# Approximate values from a learned model for known or invented materials

formula  symmetry  system  method  remark  result
Al2Zn3La  Pnma  neutral Zn vacancy, Zn-rich limit  ML-r²SCAN  -  formation energy 0.7 eV
HgZnAs2O7  P-1  (010) surface plane, from the bulk band edges  ML-r²SCAN  -  VBM depth below vacuum 7.5 eV
RhMnGe  Pnma  (100) surface plane  ML-RPBE  -  RPBE adsorption energy of OH -0.4 eV
Mg4BeSe4S  Imm2  Li-for-Mg substitution  ML-r2SCAN with HSE06 band edges  further charges may be stable  trap level E_t − E_v (0/1−) 1.1 eV
Hf4CuSi4 on InAlAs2(001)  -  -  ML-r2SCAN with HSE06 band edges  this method failed a lab check  electron Schottky barrier 0.5 eV
magnesium aluminate (110) contacted by Co2FeSi(110)  -  -  ML-r2SCAN+rVV10 with HSE06 band edges  this method failed a lab check  electron Schottky barrier 3.3 eV
Ba2TeRuS3O3  C2  -  ML-r²SCAN  -  m_h 3 m_0
single-layer zirconium diselenide contacted by silver(111)  -  -  ML-r2SCAN+rVV10  -  energy per unit area to separate the interface into unrelaxed slabs 0.8 J/m²
CdSnN2 (cadmium tin nitride)  Pmc21  -  ML-r²SCAN  -  bulk modulus B 132 GPa
Cu4InCrS2  P63/mmc  -  ML-r²SCAN  -  plasma frequency 2.7 eV
single-layer palladium disulfide contacted by nickel disilicide (111)  -  -  ML-r2SCAN+rVV10  -  energy per unit area to separate the interface into unrelaxed slabs 1.1 J/m²
MnPtGa4  R-3m  -  ML-r²SCAN  -  bulk modulus B 99 GPa
NaVF6  P42/mcm  -  ML-r²SCAN  -  m_h 8 m_0
Gd4Si3Ag2As3  Imm2  -  ML-r2SCAN+rVV10  -  formation energy from the elements -0.9 eV/atom
Al24MgRuAs32P6  P1  -  ML-r²SCAN  -  shear modulus 42 GPa
Pt (platinum)  Fm-3m  dilute Co solute  ML-r²SCAN  -  dissolution energy from the elemental solute -0.6 eV
Fm-3m ScS(100) on R-3c AlF3(10-11)  -  -  ML-r2SCAN+rVV10 with HSE06 band edges  this method failed a lab check  electron Schottky barrier 2.3 eV
ordered K0.5Na0.5F  P21  -  ML-r²SCAN  without LO-TO splitting  highest-frequency Γ mode without LO–TO splitting 346 1/cm
PtGa  Pnma  Ga migration by the interstitial mechanism, path: the easiest  ML-r2SCAN on a learned potential's paths  -  migration energy ΔE_m 0.4 eV
MoSeS (molybdenum sulfide selenide)  P-6m2  Mo vacancy  ML-HSE  further charges may be stable  trap level E_t − E_v (0/1−) 0.7 eV
rutile-structured silica(100) covered by vanadium(110)  -  -  ML-r2SCAN+rVV10 with HSE06 band edges  -  electron Schottky barrier 3.0 eV
Y10B6W5Au9  P1  (02-3) surface  ML-r²SCAN  -  surface energy per unit area 1.5 J/m²
rubidium oxide (110) contacted by hafnium digermanide (010), lattice match 2  -  -  ML-r2SCAN+rVV10 with HSE06 band edges  this method failed a lab check  electron Schottky barrier 0.7 eV
InxGa1−xAs (x = 0.875)/InxAl1−xAs (x = 0.125) heterojunction on InAs(001)  -  -  ML-HSE06 + SOC  this method failed a lab check  E_c(In0.125Al0.875As) - E_c(In0.875Ga0.125As) 0.9 eV
Ba7B4Se13  P1  -  ML-HSE  -  predicted electronic band gap 2.9 eV
LaNa3P2  C2/c  -  ML-HSE  -  predicted electronic band gap 1.6 eV
amorphous 53.7La2O3·37.4ZrO2·8.9Ta2O5  -  -  ML-r2SCAN+rVV10  a learned potential made the glass  mass density 6.3 g/cm3
amorphous Ge42Se58  -  -  ML-HSE  a learned potential made the glass  predicted electronic band gap ignoring tail states 2.0 eV
Ir4TiY2Ge3  P-4m2  -  ML-r²SCAN  -  shear modulus 56 GPa
Mn2MoO6  Cm  -  ML-r2SCAN+U  -  average electron effective mass 3 m_0
SrRa2O3  Immm  (103) surface plane, from the bulk band edges  ML-r²SCAN  -  VBM depth below vacuum 3.1 eV
AlKTeSe  I212121  -  ML-r2SCAN and r2SCAN+rVV10  -  static dielectric constant κ 8